ML-r²SCAN with HSE06 band edges gives silicon-site indium (In_Si) in La₄Si₂O₇Se₃ (space group I4₁/amd) (under the most favorable growth conditions for the defect) (remark: further charges may be stable) a defect formation energy E^f for a mid-gap Fermi level of 1.0 eV.
an ML model of the study of a defect (r²SCAN, against HSE06's band edges) predicts that Ta on U's site in UO3 (space group P21/c) (remark: further charges may be stable) has a mid-gap defect formation energy in the most favourable chemical-potential limit of 1.4 eV.
ML-r²SCAN with HSE06 band edges gives lanthanum-site magnesium (Mg_La) in VLaO₄ (space group I4₁/amd) (under the most favorable growth conditions for the defect) (remark: further charges may be stable) a defect formation energy E^f for a mid-gap Fermi level of 2.0 eV.
ML-r²SCAN with HSE06 band edges predicts that sodium-site samarium (Sm_Na) in Sn₂Na₃BrF₆ (space group R3̄c) (under the most favorable growth conditions for the defect) (remark: further charges may be stable) has a defect formation energy E^f for a mid-gap Fermi level of 1.6 eV.